Estimated by a model fitted to DFT

## monoclinic ZrO2 in P21/c, Ti substituting for Zr paired with a Cu interstitial
surrogate HSE06 results
binding energy for Ti_Zr(0) + Cu_i(+1) → Ti_Zr–Cu_i(+1): 0.39 eV

## wurtzite GaN in P63mc, interstitial K next to interstitial N
surrogate HSE06 results
fixed-charge binding energy for K_i(+1) + N_i(0) → K_i–N_i(+1): 0.45 eV

## monoclinic HfO2 in P21/c, In on Hf's site next to a vacancy of Hf
estimated HSE06 results
binding energy for In_Hf(0) + v_Hf(+1) → In_Hf–v_Hf(+1): 0.71 eV

## 3C-SiC, Ge_C-La_Si pair
surrogate HSE06 results
pair binding energy at total charge -1: -0.19 eV